Note: every value here is a machine-learned estimate of the named method's result; none was calculated or measured. Some random noise has been added.

The short answer is that the ML-HSE binding energy E_b (neutral pair from neutral constituents, positive means attraction) for the C_In-Te_O complex in bixbyite In2O3 is about 1.20 eV.
If ML-HSE is used for the Zn adatom paired with the Si-on-Se substitution at nearest-neighbour distance in 1L MoSe2 (remark: all defects neutral), the resulting defect-pair binding energy is 2.22 eV.
For reference, the ML-HSE pair binding energy for neutral defects (positive means attraction) for tellurium on the oxygen site complexed with a vacant oxygen site in theta-Al₂O₃ is 0.5 eV.
Note that the ML-HSE pairing energy (neutral defects, positive = bound) for the Pd_Ca-Ge_Ca associate in cubic CaF2 (Fm-3m) is 1.8 eV.
Density functional theory with ML-HSE puts the binding energy E<sub>b</sub> for neutral defects (positive if bound) for Na on Si's site next to interstitial H in beta-Si3N4 (P63/m) at about 4.7 eV.
For a system consisting of interstitial Mo next to interstitial Pd in CaF2 (Fm-3m), the ML-HSE pair binding energy (neutral pair from neutral constituents, positive if bound) is 1.0 eV.
Using ML-HSE, we find that the binding energy E_b for neutral defects (positive means attraction) for the complex formed by a Sb-for-C substitution and the Sc interstitial in zincblende silicon carbide is about 0.1 eV.
The binding energy (positive if they attract) (between neutral defects) that ML-HSE assigns to a complex of a substitutional H impurity at the O site and a substitutional Sb impurity at the O site in anatase TiO₂ (I4₁/amd) is -0.5 eV.
Here the binding energy for a single Cu adatom directly beside an extra H atom on the monolayer in 1L MoTe2 (remark: all defects neutral) is given by ML-HSE as about 1.08 eV.
The short answer is that the ML-HSE binding energy (positive if they attract) (between neutral defects) for a Cl interstitial neighboring a Cl interstitial (Cl_i–Cl_i) in zircon-type ZrSiO4 is about 1.79 eV.
With ML-HSE, the Eb for neutral pair from neutral constituents (energy cost of separating the pair) for S on O's site next to interstitial Fe in HfO2 (Pca21) is 0.71 eV.
For a Pd interstitial complexed with a vanadium interstitial in rhombohedral perovskite LaAlO3, the Eb (isolated defects minus complex) for neutral defects expected from ML-HSE is 0.6 eV.
Evaluating the binding energy (neutral pair relative to its separate neutral parts, positive if bound) for Se occupying one Mo site with a single Na adatom as its nearest neighbour in 1L MoTe2 with ML-HSE gives 0.65 eV.
For the binding energy (positive if they attract) (between neutral defects) for a P(Hf)-Crᵢ pair in o-hafnium dioxide (Pca2₁, No. 29), the ML-HSE value is about 3.2 eV.
The short answer is that the ML-HSE complex binding energy (> 0 is attractive) for neutral defects for the Cu(La)–N(O) complex in hexagonal lanthanum oxide is 0.2 eV.
According to ML-HSE, the E_b for neutral pair from neutral constituents (isolated defects minus complex) for the S–B complex (S_{i}–B_{i}) in zinc-blende CdTe (F-43m) equals 3.2 eV.
